Machine-learning estimates for known or invented materials:

With ML-r²SCAN+rVV10, we obtain for AuCeTlSe3 (space group Cmcm) an electron effective mass of 29 m_e. With ML-r2SCAN, we obtain for Cs2Sb4O11 (space group C2/m) an electron effective mass of 0.41 m_e.